Estimated by a model fitted to DFT

Task: estimate the ML-predicted r2SCAN+rVV10 result for R-3m CuInO2(01-12) on F-43m BAs(111)B.
Answer: W_sep 1.16 J/m²

Q: What does ML-predicted r2SCAN+rVV10 give for lead sulfide (100) covered by potassium telluride (111)?
A: The W_sep is 0.31 J/m².

Q: What does ML-predicted r2SCAN+rVV10 give for bismuth tantalate (010) covered by trigonal silica (10-10)?
A: The W_sep is 1.93 J/m².

Task: estimate the ML-predicted r2SCAN+rVV10 result for hexagonal molybdenum disulfide (0001) covered by zinc aluminate (111).
Answer: W_sep 1 J/m²

Q: What does ML-predicted r2SCAN+rVV10 give for Ir2Si (100) covered by tetragonal yttrium disilicide (001)?
A: The W_sep is 5.2 J/m².

Q: What does ML-predicted r2SCAN+rVV10 give for hexagonal boron nitride (0001) covered by PrCd (110) (remark: this method failed a lab check: work of separation)?
A: The W_sep is 0.31 J/m².

Task: estimate the ML-predicted r2SCAN+rVV10 result for Ge2As2Te5 (0001) covered by ditungsten carbide (010) (remark: this method failed a lab check: work of separation).
Answer: W_sep 2.01 J/m²

Task: estimate the ML-predicted r2SCAN+rVV10 result for HgCdO2 (100) covered by Ta2Se3 (10-1) (remark: this method failed a lab check: work of separation).
Answer: W_sep 0.71 J/m²

Q: What does ML-predicted r2SCAN+rVV10 give for indium monotelluride (111) covered by Ti3O (0001)?
A: The W_sep is 2.56 J/m².

Task: estimate the ML-predicted r2SCAN+rVV10 result for Pm-3m ScPt3(111) on R-3c Ti2O3(01-12).
Answer: W_sep 2.75 J/m²

Task: estimate the ML-predicted r2SCAN+rVV10 result for germanium (100) covered by SRO (010) (remark: this method failed a lab check: work of separation).
Answer: W_sep 2.16 J/m²

Task: estimate the ML-predicted r2SCAN+rVV10 result for Pb(111) on Ti-ended PbTiO3(100) (tetragonal perovskite structure) (remark: this method failed a lab check: a work of adhesion's change between two substrates).
Answer: W_sep 0.5 J/m²

Q: What does ML-predicted r2SCAN+rVV10 give for zirconium trialuminide (001) covered by cobalt monosilicide (100)?
A: The W_sep is 3.04 J/m².

Q: What does ML-predicted r2SCAN+rVV10 give for vanadium diboride (10-12) covered by AuZn (110)?
A: The W_sep is 2.86 J/m².

Q: What does ML-predicted r2SCAN+rVV10 give for calcium orthostannate (010) covered by silver (110) (remark: this method failed a lab check: work of separation)?
A: The W_sep is 1.11 J/m².

Task: estimate the ML-predicted r2SCAN+rVV10 result for Pd2Ge (11-21) covered by Pd3S (110).
Answer: W_sep 2.58 J/m²

Q: What does ML-predicted r2SCAN+rVV10 give for BaNb4O6 (100) covered by ditantalum boride (001)?
A: The W_sep is 4.34 J/m².

Task: estimate the ML-predicted r2SCAN+rVV10 result for tetragonal hafnium oxide (100) covered by Nb5N6 (10-12) (remark: this method failed a lab check: work of separation).
Answer: W_sep 2.54 J/m²

Task: estimate the ML-predicted r2SCAN+rVV10 result for a nickel (111)/nickel germanide (011) stack (remark: this method has passed no lab check, and failed one on pairs that react).
Answer: W_sep 3.11 J/m²

Q: What does ML-predicted r2SCAN+rVV10 give for Ba2NF (10-14) covered by VIr3 (100) (remark: this method failed a lab check: work of separation)?
A: The W_sep is 2.22 J/m².

Task: estimate the ML-predicted r2SCAN+rVV10 result for HoRh (110) covered by NbIr (110).
Answer: W_sep 3.7 J/m²

Task: estimate the ML-predicted r2SCAN+rVV10 result for P63/mmc ZrNi3(0001) on P-3m1 Ba5Nb4O15(0001) (remark: this method failed a lab check: work of separation).
Answer: W_sep 1.06 J/m²

Q: What does ML-predicted r2SCAN+rVV10 give for Pd7Se4 (110) covered by copper germanide (001)?
A: The W_sep is 2.28 J/m².

Q: What does ML-predicted r2SCAN+rVV10 give for Pt3Si (10-1) covered by yttrium sesquicarbide (110)?
A: The W_sep is 3.09 J/m².